Crystal, Space group, System, Functional, Remark, Result
amorphous La56Te40Ti4 oxide, -, -, ML-r2SCAN+rVV10, a learned potential made the glass, Young's modulus 55 GPa
P4̄m2 HgCdTe₂(001) [zincblende (100)] contacted by Pnnm PtGe₂(010), -, -, ML-r2SCAN+rVV10 with HSE06 band edges, this method failed a lab check, electron barrier -0.2 eV
Re on amorphous SiO2, -, -, ML-r²SCAN, a learned potential made the glass; this method failed a lab check, effective work function 4.3 eV
BaAg₂RuF₈, "P2/m, #10", -, ML-r²SCAN, without LO-TO splitting, top optical phonon 575 cm-1
"I4̄2d SiO₂(001) contacted by R3̄m Bi₃Se₄(0001), fit 2", -, -, ML-r2SCAN+rVV10 with HSE06 band edges, this method failed a lab check, electron barrier 3.2 eV
Bi(0001) on TiSi2(010) (C54 structure), -, -, ML-r2SCAN+rVV10, this method failed a lab check, work of separation 0.8 J/m²
amorphous Ni₃₉W₂₃B₃₈, -, -, ML-r²SCAN, a learned potential made the glass; the modulus is about 15% above a fully relaxed glass's, Young's modulus 221 GPa
Pnnm RuSb2(110) on 4H SiC(11-20), -, -, ML-r2SCAN+rVV10, this method failed a lab check, work of separation 1.6 J/m²
film of Sn(100) on scheelite-structured HfGeO₄(112), -, -, ML-r2SCAN+rVV10 with HSE06 band edges, -, electron barrier 2.9 eV
K₂Cd₃GeAs₄, "P3̄m1, #164", (011̄1) surface, ML-r²SCAN, -, work function 3.7 eV
Fm3̄m NdSe(100) on Cmcm Pd₃S(001), -, -, ML-r2SCAN+rVV10, this method failed a lab check, work of separation 2.4 J/m²
amorphous Ge₆₄S₁₇Te₁₉, -, -, ML-r2SCAN+rVV10, a learned potential made the glass, formation energy 0.0 eV/atom
I4₁/amd ZrSiO₄(100) grown on C2/c ZnSiO₃(110), -, -, ML-r2SCAN+rVV10 with HSE06 band edges, -, valence offset (film less substrate) -0.3 eV
film of Al(111) on ZrO₂(001) (baddeleyite type), -, -, ML-r2SCAN+rVV10, this method failed a lab check, work of separation 1.3 J/m²
amorphous W44Pb35Se21 oxide, -, -, ML-r2SCAN+rVV10, a learned potential made the glass, formation energy -1.9 eV/atom
RbMo(SO₄)₂, "P3̄, #147", -, ML-r2SCANh, -, static permittivity 6.0
CoRh₄Ag₂, "R3̄m, #166", (0001) surface, ML-GGA-PBEsol, -, surface energy 1.1 J/m2
AlTh₃N₅, "Cmcm, #63", -, ML-r²SCAN, -, predicted band gap 1.0 eV
La2O2Te, P-3m1, "O on Te's site, in the growth that favours it most", ML-r2SCAN with HSE06 band edges, further charges may be stable, formation energy with Fermi level in mid gap 0.9 eV
AsS₅Cl, "P1, #1", -, ML-r2SCAN+rVV10, -, predicted band gap 2.2 eV
"Ama2 Sr₂GeSe₄(010) contacted by Fm3̄m NbN(100), fit 3", -, -, ML-r2SCAN+rVV10 with HSE06 band edges, this method failed a lab check, electron barrier 0.5 eV
amorphous Ti₀.₉Ba₀.₁O₁.₃₈N₀.₃₅ on top of GaN, -, -, ML-r2SCAN with hybrid band edges, a learned potential made the glass; this method failed a lab check, electron barrier 0.5 eV
C2/c NdNbO₄(010) grown on P6₃mc ZnO(112̄0), -, -, ML-r2SCAN+rVV10 with HSE06 band edges, 4f levels left out, valence offset (film less substrate) -0.8 eV
InSe, "I4/mcm, #140", (110) surface, ML-r2SCAN+rVV10, -, surface energy 0.3 J/m2